Predictions of a model fitted to DFT for possibly hypothetical materials.

We ran ML-r2SCAN on the Co2La2Y (001) surface [P4/ncc, #130] and found that its surface energy per unit area is 0.74 J m-2.
When Bi2GeTe4(0001) (R-3m) covered by LuNiSb(110) (F-43m) is calculated with ML-r2SCAN+rVV10 with HSE06 band edges, the valence band offset of LuNiSb with respect to Bi2GeTe4 is 0.72 eV.
We ran ML-r2SCAN+rVV10 on ordered Mg0.2Cd0.8Se [I-4m2, #119] and found that its B0 is 53 GPa.
We ran ML-r2SCAN+rVV10 on Ba2ILiO2 [R-3m, #166] and found that its effective mass of electrons is 0.78 m0.
We ran ML-r2SCAN on amorphous SiO2/HfO2 with an oxide layer of 50% Ag and 50% Zr (remark: a learned potential made the glass; this method failed a lab check; the HfO2 is largely crystalline) and found that its ΔVth is -0.677 V.
We ran ML-r2SCAN with HSE06's shift on amorphous Ti38Ni22Al20Lu20 oxide (remark: a learned potential made the glass; this method failed a lab check) and found that its estimated Tauc gap is 4.22 eV.
We ran an ML model of the study of a defect (r2SCAN, against HSE06's band edges) on a substitutional Al impurity at the Ti site (Al_{Ti}) in BaO11Ti5 [P21/c, #14] (remark: further charges may be stable) and found that its defect formation energy E_f (EF at midgap, most favorable chemical potentials) is 0.47 eV.
When CaIrZn4 [Cmcm] is calculated with ML-r2SCAN, the Drude plasma frequency is 4.39 eV.
We ran ML-r2SCAN on CaZn6Zr2 [P6/mmm, #191] and found that its Drude plasma frequency is 3.94 eV.
We ran ML-r2SCAN on HfMo4S8Te8Zr3 [P4mm, #99] (remark: without LO-TO splitting) and found that its ω_max(Γ) is 410 cm⁻¹.
When Pd at infinite dilution in Au [R-3m, #166] is calculated with ML-r2SCAN+rVV10, the enthalpy of solution from the pure element is -0.13 eV.
We ran ML-r2SCAN on the (20-1) surface of Rh3Si4 [C2/m] and found that its E_vac − EF is 4.75 eV.
When the Ge3PtY4 (110) surface [Pmm2, #25] is calculated with ML-r2SCAN, the surface energy per unit area is 1.12 J m-2.
We ran ML-r2SCAN with hybrid band edges on amorphous La0.8Tm0.2O1.5 on GaN (remark: a learned potential made the glass; this method failed a lab check; 4f levels left out) and found that its conduction-band offset ΔEc (La0.8Tm0.2O1.5 relative to GaN) is 1.65 eV.
We ran ML-r2SCAN+rVV10 on Fm-3m NaF(100) on Pnma PtSi(101), fit 3 (remark: this method failed a lab check) and found that its interfacial work of separation is 0.46 J m-2.
We ran ML-r2SCAN+rVV10 on Mo(110) in contact with olivine-structured BeAl2O4(101) (remark: this method failed a lab check) and found that its interfacial work of separation is 1.83 J m-2.
When the Fe3Sn7 (100) surface [Im-3m, #229] is calculated with ML-r2SCAN, the surface energy per unit area is 0.58 J m-2.
When the InAlP (In fraction 0.75)–AlGaAs (Al fraction 0.375) heterointerface on InP(001) is calculated with ML-HSE06 + SOC (remark: this method failed a lab check), the valence band offset of In0.75Al0.25P with respect to Al0.375Ga0.625As is -0.47 eV.
We ran ML-r2SCAN with hybrid band edges on a 4H-SiC channel with an amorphous Ge2Sm2O7 dielectric (remark: a learned potential made the glass; this method failed a lab check; 4f levels left out) and found that its conduction-band offset ΔEc (Ge2Sm2O7 relative to 4H-SiC) is 0.29 eV.
When Au4MoZr5 [P4/mmm, #123] is calculated with ML-r2SCAN, the B0 is 142 GPa.
We ran ML-r2SCAN with HSE06's shift on a-Si-Al-Li-O (cation ratio Si:Al:Li = 69:26:5) (remark: a learned potential made the glass; this method failed a lab check) and found that its estimated Tauc gap is 6.77 eV.
When amorphous silicon-selenium (68 at.% Si and 32 at.% Se) is calculated with ML-HSE06 (remark: a learned potential made the glass), the estimated electronic gap not counting tail states is 2.12 eV.
We ran ML-r2SCAN on Cu2Cd2Zn5GeS10 [Pmm2] and found that its ε_elec from r2SCAN is 6.80.
We ran ML-r2SCAN+rVV10 on amorphous Ge46S41Te13 (remark: a learned potential made the glass) and found that its dens. is 4.03 g/cm^3.